Machine-learning estimates, not calculations

The C_P–Be_In pair in InP was studied in surrogate HSE06 hybrid DFT (remark: shallow levels aren't counted), where its transition level below conduction band (+2/+1) equals 1.11 eV.
The Sr_Si–Pd_Si pair in Si was studied in ML-predicted HSE06 hybrid DFT, where its binding energy (positive if they attract) (between neutral defects) equals 1.8 eV.
Nb on Zr's site next to W on Zr's site in monoclinic ZrO2 (P21/c) was studied in ML-predicted HSE06 hybrid DFT, where its binding energy (positive if they attract) (Nb_Zr(-1) + W_Zr(-1) → Nb_Zr–W_Zr(-2)) equals -0.08 eV.
Within ML-estimated r2SCAN meta-GGA, Au migration by the vacancy mechanism in C (Fd-3m) (diamond-cubic, on C's site, paired with a vacancy of C, charge +1) is found to have a migration barrier of 8.43 eV.
Br migration by the interstitial mechanism in Cu2O (Pn-3m) (cuprite, charge +1) was studied in estimated r2SCAN meta-GGA, where its migration barrier equals 0.69 eV.
La on Ga's site next to Se on P's site in zinc-blende GaP (F-43m) was studied in ML-estimated HSE06 hybrid DFT, where its binding energy (positive if they attract) (La_Ga(0) + Se_P(+1) → La_Ga–Se_P(+1)) equals 0.13 eV.
The Li_Mo–La_Mo pair in 2H-MoS2 (P6_3/mmc, #194) was studied in estimated HSE06 hybrid DFT, where its binding energy (positive if they attract) (La_Mo(-1) + Li_Mo(0) → La_Mo–Li_Mo(-1)) equals 1.52 eV.
Within estimated HSE06 hybrid DFT, the Zn_Si–Y_Si pair in α-quartz SiO2 is found to have a binding energy (positive if they attract) (Fermi level at the valence band's top) of 1.61 eV.
The W_Y–Hf_Y pair in C-type Y2O3 was studied in ML-predicted HSE06 hybrid DFT, where its binding energy (positive if they attract) (between neutral defects) equals 0.57 eV.
The Zr_Al–W_Al pair in AlN was studied in surrogate HSE06 hybrid DFT (remark: shallow levels aren't counted), where its transition level above valence band (-1/-2) equals 5.27 eV.
Re on Ga's site next to W on Ga's site in zinc-blende GaSb (F-43m) was studied in estimated HSE06 hybrid DFT, where its binding energy (positive if they attract) (Fermi level at the valence band's top) equals -0.16 eV.
Migration of the Be_Ca–V_Ca pair in fluorite-type CaF2 (Fm-3m, #225) (charge state -2) was studied in ML-r2SCAN meta-GGA, where its migration barrier equals 1.36 eV.